Estimated by a model fitted to DFT

| crystal | symmetry | system | functional | remark | result |
|---|---|---|---|---|---|
| monoclinic HfO2 | P21/c | Mg_Hf-Se_O pair | ML-predicted HSE06 | - | binding energy of the pair in charge state 0 2.25 eV |
| bulk 2H-MoS2 | - | Sr at a site normally held by Mo with K substituting for Mo as its nearest neighbour | ML-estimated HSE06 | - | binding energy of the pair in charge state 0 2.1 eV |
| crystalline InGaZnO4, with Ga and Zn ordered in rows | - | nearest-neighbor pair of Sc replacing an In atom and La on the Ga site | surrogate HSE06 | - | binding energy of the neutral pair 0.11 eV |
| diamond cubic Si | Fd-3m | gold on the silicon site next to platinum on the silicon site | ML-predicted HSE06 | shallow levels aren't counted | transition level below conduction band (+1/0) 0.83 eV |
| Y3Al5O12 | Ia-3d | interstitial Ga atom in the -1 charge state, garnet | ML-predicted HSE06 | - | migration barrier 0.78 eV |
| wurtzite BeO | - | Te on O's site next to a vacancy of Be | ML-estimated HSE06 | - | pair binding energy at total charge 0 5.24 eV |
| periclase (MgO) | - | nearest-neighbor pair of a V_Mg vacancy and the magnesium vacancy | estimated HSE06 | - | binding energy (positive if they attract) (Fermi level at the conduction band's bottom) -1.57 eV |
| bixbyite Sc2O3 | - | Te atom occupying an O site beside N replacing an O atom | estimated HSE06 | - | complex binding energy for total charge +6 -0.19 eV |